Estimates from a network trained on simulations for real and hypothetical materials

With ML-r²SCAN+rVV10, we obtain for the (110) surface of BaYAgSe2O [Cmcm] (from the bulk band edges) an ionization energy of 4.99 eV. With ML-r2SCAN, we obtain for the (011) surface of Gd5Si3O13 [Pban] (from the bulk band edges) an ionization energy of 3.24 eV. Calculations on the (110) surface of HfSb2O7 [Pnnm] (from the bulk band edges) with ML-r2SCAN yield an ionization energy of 8.55 eV. Calculations on the (210) surface plane of orthorhombic AgVO3·H2O [Pnma] (from the bulk band edges) with ML-r2SCAN yield an ionization energy of 6.55 eV. With ML-HSE06, we obtain for the (11-20) surface plane of rhombohedral LiHF2 [R-3m] (from the bulk band edges) an ionization energy of 10.40 eV. Calculations on the (21-31) surface plane of rhombohedral Zn2PF [R-3m] (from the bulk band edges) with ML-r2SCAN yield an ionization energy of 5.09 eV. Calculations on the (001) surface plane of monoclinic VTiAgO5 [P21/c] (from the bulk band edges) with ML-r²SCAN+rVV10 yield an ionization energy of 6.88 eV. Calculations on the (01-12) surface plane of trigonal Rb2RaMgP2O8 [P-3] (from the bulk band edges) with ML-HSE06 yield an ionization energy of 6.69 eV. With ML-r²SCAN+rVV10, we obtain for the (010) surface plane of monoclinic Ag2TeSeS2 [Cc] (from the bulk band edges) an ionization energy of 5.77 eV. Calculations on the (010) surface of CaMnV2O7 [P-1] (from the bulk band edges) with ML-r²SCAN+U yield an ionization energy of 6.20 eV. Calculations on the (121) surface plane of tetragonal AlMgON [P4/m] (from the bulk band edges) with ML-HSE06 yield an ionization energy of 6.04 eV. With ML-HSE06, we obtain for the (001) surface of Zn2SiTe4 [P-42m] (from the bulk band edges) an ionization energy of 5.09 eV. With ML-r2SCAN, we obtain for the (110) surface plane of tetragonal Al2BiS4 [P4/nnc] (from the bulk band edges) an ionization energy of 5.68 eV. Calculations on the (001) surface plane of orthorhombic InTlK2I4 [Pbca] (from the bulk band edges) with ML-r²SCAN+rVV10 yield an ionization energy of 5.17 eV. With ML-r2SCAN, we obtain for the (31-42) surface plane of rhombohedral Ba7ZrB6O18 [R-3] (from the bulk band edges) an ionization energy of 5.21 eV. With ML-HSE06, we obtain for the (111) surface of Sr2FeTaO6 [Fm-3m] (from the bulk band edges) an ionization energy of 5.24 eV. Calculations on the (100) surface plane of tetragonal HfO2 [I41/amd] (from the bulk band edges) with ML-HSE06 yield an ionization energy of 7.84 eV. With ML-HSE06, we obtain for the (010) surface plane of orthorhombic LiBrO2F2 [Cmcm] (from the bulk band edges) an ionization energy of 9.43 eV. Calculations on the (11-20) surface plane of rhombohedral TbH3Si3O6 [R3m] (from the bulk band edges) with ML-HSE06 (remark: 4f levels left out) yield an ionization energy of 8.11 eV. Calculations on the (10-1) surface plane of monoclinic C2H5AgV2F5 [P21/c] (from the bulk band edges) with ML-HSE06 yield an ionization energy of 4.88 eV. With ML-HSE06, we obtain for the (100) surface plane of monoclinic Na(CLi4ON2)Cl·Li2O [C2] (from the bulk band edges) an ionization energy of 4.87 eV. With ML-r2SCAN, we obtain for the (001) surface of CaGa2TeO6 [I4mm] (from the bulk band edges) an ionization energy of 5.67 eV. With ML-r2SCAN, we obtain for the (0001) surface plane of rhombohedral PtCuF6 [R-3] (from the bulk band edges) an ionization energy of 8.55 eV. Calculations on the (100) surface of V2O2F3 [C2/c] (from the bulk band edges) with ML-r2SCAN yield an ionization energy of 6.39 eV. Calculations on the (10-11) surface plane of rhombohedral SnBaF6 [R-3m] (from the bulk band edges) with ML-HSE06 yield an ionization energy of 10.55 eV. With ML-r2SCAN, we obtain for the (11-23) surface plane of rhombohedral In2O3 [R-3c] (from the bulk band edges) an ionization energy of 6.94 eV. With ML-HSE06, we obtain for the (11-20) surface of SrGeSi3O9 [P-6c2] (from the bulk band edges) an ionization energy of 9.55 eV. Calculations on the (10-11) surface plane of rhombohedral VGaF6 [R-3] (from the bulk band edges) with ML-HSE06 yield an ionization energy of 9.08 eV. Calculations on the (11-20) surface of Ag2SiSeS2 [P63mc] (from the bulk band edges) with ML-r2SCAN yield an ionization energy of 5.66 eV. Calculations on the (101) surface plane of orthorhombic OsCa15O16 [Cmmm] (from the bulk band edges) with ML-HSE06 yield an ionization energy of 3.05 eV. With ML-r²SCAN+rVV10, we obtain for the (031) surface plane of orthorhombic Cu3YTe3 [Pnnm] (from the bulk band edges) an ionization energy of 4.51 eV. With ML-HSE06, we obtain for the (110) surface of BaCdCu2O3 [Pnnm] (from the bulk band edges) an ionization energy of 4.57 eV.